Approximate values: calculated results with some random noise added.

Applied to I-42d AgInTe2(110) on top of R-3m Bi2Te3(0001), approximate r²SCAN+rVV10 with HSE06 band edges gives the conduction offset (film less substrate) as about 0.91 eV.
For Ga on Al's site next to a vacancy of Al in wurtzite AlN (P63mc) (remark: Ga_Al–v_Al can rearrange into a lower defect), the approximate DFT (r2SCAN) lowest energy found relative to the nearest pair (charge -3, 4.37 Å apart) is about 0.1 eV.
For the transition level above valence band (+1/0) for the calcium–germanium complex (CaGa–GeGa) in wurtzite GaN, the approximate DFT (r2SCAN) value is -0.70 eV.
Question: For a-Co0.50Si0.50/Si interface model 4 with Sn_Si in plane 2 (site 1, 4 Si in the first shell), what is the segregation energy from the bulk in approximate HSE06 + SOC? Answer: about 0.0 eV.
The solute-vacancy binding energy (positive if they attract) that approximate DFT (r2SCAN) assigns to diffusion of the Au_Nb-V_Nb complex in Nb (Im-3m, bcc) is 0.22 eV.
For diffusion of the W_Ta-V_Ta complex in Ta (Im-3m, bcc), the approximate DFT (r2SCAN) vacancy formation energy is about 3.4 eV.
Based on approximate r²SCAN with HSE06 band edges, the electron barrier for ZnO(0001) contacted by Pd2B (remark: this method failed its lab check) is estimated at about 0.20 eV.
Checked the approximate hybrid DFT (HSE06) transition level above valence band (+1/0) for the lanthanum–zirconium complex (LaHf–ZrHf) in monoclinic HfO2 and got about 0.44 eV.
The approximate DFT (r2SCAN) result for the segregation energy (from the interior of In0.5Al0.5As) of Ga in place of Al or In at the interface of In0.5Al0.5As on InP(001) (1.43×10¹⁴ per cm²) is -0.12 eV.
The approximate hybrid DFT (HSE06) data give the transition level below conduction band (-1/-2) for the calcium–zinc complex (CaAl–ZnAl) in wurtzite AlN as about 3.55 eV.
The approximate hybrid DFT (HSE06) prediction for the partition energy (inside In0.5Al0.5P less inside In0.5Ga0.5P) of Si in place of Al, Ga or In at the interface of In0.5Al0.5P on In0.5Ga0.5P(001) (1.55×10¹⁴ per cm²) is about 0.12 eV.
In the approximate DFT (r2SCAN) description of a carbon-on-oxygen substitution (CO) in α-quartz SiO2 (P3_221), the metastable transition level above valence band (+2/+1) is 1.09 eV.
Using approximate hybrid DFT (HSE06), we find that the binding energy (positive if they attract) (between neutral defects) for the strontium–strontium complex (SrHf–SrHf) in monoclinic HfO2 (remark: the host may rearrange around Sr_Hf–Sr_Hf(0); the host may rearrange around Sr_Hf(0)) is 1.54 eV.
When the scandium–vacancy complex (ScHf–VO) in HfO2 (Pca2_1) is treated with approximate hybrid DFT (HSE06), the metastable transition level above valence band (-1/-2) is 5.64 eV.
The approximate PBE0 result for the binding energy (positive if they attract) (N_O(-1) + Zr_Al(+1) → N_O–Zr_Al(0)) of the nitrogen–zirconium complex (NO–ZrAl) in α-Al2O3 (R-3c) is about 1.2 eV.
